Approximate values: calculated results with some random noise added.

For a MgSc2S4(110) [Fd-3m]/CuCl(110) [F-43m] heterostructure, the approximate r2SCAN+rVV10 with HSE06 band edges VBM of MgSc2S4 relative to CuCl is about -1.75 eV.
When S replacing Ge or Si at the interface between Si0.5Ge0.5 and the Si(110) substrate (1.19×10¹⁴ cm⁻²) (remark: the alloy is an ordered stand-in) is treated with approximate r2SCAN meta-GGA, the impurity energy in bulk Si0.5Ge0.5 relative to bulk silicon is about -0.19 eV.
Q: What is the approximate HSE06 hybrid DFT metastable (1−/2−) double acceptor level below the conduction band for Ga on Si's site next to interstitial Na in α-quartz SiO2 (P3221) (remark: the host may rearrange around Ga_Si–Na_i(-2); Ga_Si–Na_i(-2) may not be converged; some electrons of Ga_Si–Na_i(-2) may be the host's own)? A: 3.34 eV.
If you need the E_seg relative to the bulk for sample 4 of the Si/amorphous Ti0.33Si0.67 junction with Si replaced by C at site 13 of the film (neighbour shell of 5 Ti and 4 Si), approximate r2SCAN (VASP, relaxed) gives 0.38 eV.
We consider a Be–Si defect pair (Be_Ga–Si_Ga) in cubic GaAs, for which the approximate HSE06 hybrid DFT pairing energy for neutral defects (energy cost of separating the pair) is about 2.04 eV.
The approximate r2SCAN+rVV10 with HSE06 band edges number for the CBM of C relative to YOF of a C(111) [Fd-3m]/YOF(0001) [R-3m] heterostructure is about -1.7 eV.
The entry for P on C's site next to a vacancy of Si in 4H-SiC (P63mc) (remark: P_C–v_Si(0) can rearrange into a lower defect; P_C–v_Si can rearrange into a lower defect; v_Si can rearrange into a lower defect) records the approximate HSE06 hybrid DFT pairing energy for neutral defects (energy cost of separating the pair) as 4.74 eV.
For Mg on Si's site next to Sn on Si's site in α-quartz SiO2 (P3221) (remark: the host may rearrange around Mg_Si–Sn_Si(0); the host may rearrange around Mg_Si(0)), the pairing energy for (Mg_Si–Sn_Si)^{0} from Mg_Si^{0} + Sn_Si^{0} (energy cost of separating the pair) at the approximate PBE0 level of theory is about 1.23 eV.
Here the pairing energy for (Mg_Hf–Si_Hf)^{1+} from Mg_Hf^{0} + Si_Hf^{1+} (energy cost of separating the pair) for a Mg–Si defect pair (Mg_Hf–Si_Hf) in monoclinic HfZrO4 (Pc, chemically ordered alloy) (remark: the host may rearrange around Mg_Hf–Si_Hf(+1); a lower state of Mg_Hf–Si_Hf(+1) may be missing; the host may rearrange around Mg_Hf(0)) is given by approximate HSE06 hybrid DFT as 1.1 eV.
Modelling Pnma Ca2Ge(011) on F-43m AlSb(110) with approximate r2SCAN+rVV10 with HSE06 band edges, one finds that the VBM of Ca2Ge relative to AlSb is 0.33 eV.
The approximate HSE06 hybrid DFT interfacial segregation energy (Si bulk reference) for a substitutional B impurity (Ge or Si site) at the Ge-on-Si(001) interface (1.69×10¹⁴ cm⁻²) is about -0.40 eV.
Density functional theory with approximate r2SCAN+rVV10 with HSE06 band edges puts the VBM of SiGe relative to BaTiO3 for a SiGe(110) [F-43m]/BaTiO3(010) [Amm2] heterostructure at 3.18 eV.
For the VBM of PtTeSe relative to WTe2 for a bilayer with WTe2 on top of PtTeSe (remark: this method failed a lab check: barrier for holes), the approximate r2SCAN+rVV10 with HSE06 band edges value is -0.78 eV.
The approximate r2SCAN meta-GGA segregation energy at the most favorable site for S in the Pd matrix (T = 700 K) is -1.6 eV.
Approximate HSE06 hybrid DFT | interstitial Hf (Hf_i) diffusion in diamond-cubic Si (Fd-3m, q = 0, unpaired electrons: 2) (remark: If the spin changes on the way, to 0 unpaired electrons, the barrier in HSE06 could be as low as 2.17 eV) | 3D migration energy barrier Em | 2.45 eV
Note on P-4m2 InGaSb2(100) [zincblende (110)] on R-3m KPrTe2(10-14) (remark: 4f levels left out): VBM of InGaSb2 relative to KPrTe2 with approximate r2SCAN+rVV10 with HSE06 band edges is about 0.90 eV.
For the relative energy of the most stable configuration found at 5.15 Å separation (q = +1, closest pair set to zero) for a F–Y defect pair (F_O–Y_La) in hexagonal La2O3, the approximate r2SCAN meta-GGA value is 0.01 eV.
